Machine-learning estimates, not calculations

| Crystal | Case | Functional | Pairing energy ((As_Hf-N_i)[6-] from As_Hf[3-] + N_i[3-], energy cost of separating the pair) [eV] |
|---|---|---|---|
| m-HfO2 | N_i-As_Hf complex | ML-estimated hybrid DFT (HSE06) | -1.03 |